Estimates from a network trained on simulations for materials that may not exist.

ML-r²SCAN run on SrZrGa4Ir3 in R3m, rhombohedral finished: plasma frequency = 3.80 eV
ML-r²SCAN run on Ca3Ge12Ir4Pd15 in P3m1 finished: plasma frequency = 2.90 eV
ML-r²SCAN run on ScAu8Zn2 in C2/m finished: plasma frequency = 4.73 eV
ML-r²SCAN run on Mg6PtPd2 in I-4m2, tetragonal finished: plasma frequency = 5.72 eV
ML-r²SCAN run on La7Mg2N8 in P63/mmc finished: plasma frequency = 1.53 eV
ML-r²SCAN run on Ti2Mn4Ga8Pt11 in Cmm2, orthorhombic finished: plasma frequency = 2.92 eV
ML-r²SCAN run on La2Y6Cu9Ir3 in P4/mmm, tetragonal finished: plasma frequency = 3.64 eV
ML-r²SCAN run on ZrCo5Al4 in P4/mmm, tetragonal finished: plasma frequency = 3.40 eV